In place of calculations or measurements, all entries below give a machine-learned model's estimate of what the named method would yield. Some random noise has been added.

In ML-predicted HSE, the binding energy (positive if they attract) (between neutral defects) associated with Ge-site vanadium complexed with Si-site Ag in zinc-blende Si₀.₅Ge₀.₅ (an ordered alloy) is 1.5 eV.
As for the Br_Si–O_Si pair in diamond cubic silicon, the binding energy (positive if they attract) (between neutral defects) with ML-predicted HSE comes out at 2.80 eV.
For the Pd_i defect bound to a vacancy with two Mg on neighbouring lattice sites in diamond-cubic Ge (No. 227), we find the ML-predicted HSE attachment energy (one extra neutral interstitial joining a neutral cluster, positive if bound) to be 1.8 eV.
The ML-predicted HSE functional places the pairing energy (neutral pair from neutral constituents, energy released on pairing) for the Ni_Ge–N_i complex in zinc-blende Si0.5Ge0.5 (ordered alloy structure) at about 1.3 eV.
For the defect in α-Ge made by adding one O atom in an interstitial position to the N2V complex (remark: all defects neutral), the ML-predicted HSE interstitial-to-cluster binding energy is 2.3 eV.
For the binding energy for neutral pair from neutral constituents (positive means attraction) for interstitial Mo complexed with a substitutional Zn dopant in diamond cubic Si, the ML-predicted HSE value is 2.2 eV.
Turning to arsenic at a substitutional site adjacent to niobium at a substitutional site in Si, the ML-predicted HSE binding energy (positive if they attract) (between neutral defects) amounts to 1.14 eV.
With ML-predicted HSE, the binding energy E<sub>b</sub> (isolated defects minus complex) for neutral defects for a complex of a missing Si atom and Hf incorporated on the Ge sublattice in zinc-blende Si<sub>0.5</sub>Ge<sub>0.5</sub> (ordered alloy) is about 2.6 eV.
For reference, the ML-predicted HSE binding energy (neutral pair from neutral constituents, > 0 is attractive) for a nearest-neighbor Ag_i–Se_Si pair in Si is about 0.4 eV.
For interstitial F adjacent to substitutional Sr in germanium, the E_bind (positive if bound) for neutral defects expected from ML-predicted HSE is 1.5 eV.
Using ML-predicted HSE, we find that the complex binding energy (positive if bound) for neutral defects for S_Si–Li_Si in zincblende Si0.5Ge0.5 (F-43m, cubic, ordered arrangement of the alloy atoms) is about 1.5 eV.
For a system consisting of titanium at an interstitial site complexed with zinc at an interstitial site (Ti_i–Zn_i) in germanium, the ML-predicted HSE Eb (neutral defects, positive means attraction) is 1.2 eV.
Q: What is the ML-predicted HSE pair binding energy (> 0 is attractive) for neutral pair from neutral constituents for Ti on Ge's site next to interstitial N in diamond-cubic Ge (Fd-3m)? A: about 2.12 eV.
